CsGa3Te4 (space group P2/m), Sr on Cs's site, in the growth that favours it most
functional: ML-r²SCAN+rVV10 with HSE06 band edges
remark: further charges may be stable
formation energy with Fermi level in mid gap: 1.0 eV

a-Ti–La–O–N (34.6 at.% Ti, 4.3 at.% La, 32.4 at.% O and 28.7 at.% N)
functional: ML-r²SCAN+rVV10
remark: a learned potential made the glass
density: 4.5 g/cm³

a-W–Ge–Sn–O (20.8 at.% W, 4 at.% Ge, 1.6 at.% Sn and 73.6 at.% O)
functional: ML-r²SCAN+rVV10
remark: a learned potential made the glass
Young's modulus: 40 GPa

film of TiZn<sub>3</sub> on β-Ga<sub>2</sub>O<sub>3</sub> (001)
functional: ML-r²SCAN with HSE06 band edges
remark: this method failed a lab check
electron barrier: 0.0 eV

LaAlO3/CaHfO3 on SrTiO3(001)
functional: an ML model of a dielectric-dependent hybrid + SOC
remark: this method failed a lab check
electron barrier from the first layer into the second: 0.9 eV

LiCeZnAs2 (space group P3m1), interstitial As
functional: ML-r²SCAN+rVV10 with HSE06 band edges
remark: further charges may be stable
transition level above valence band (+1/0): 0.4 eV

GaCd<sub>2</sub>AgO<sub>4</sub> (space group P3, No. 143)
functional: ML-HSE06 with spin-orbit coupling where it matters, over all directions
electron effective mass: 0.23 m_e

Pnna BiNbO4(100) on P-3m1 CaI2(0001)
functional: ML-r²SCAN+rVV10
remark: this method failed a lab check
work of separation: 0.2 J/m²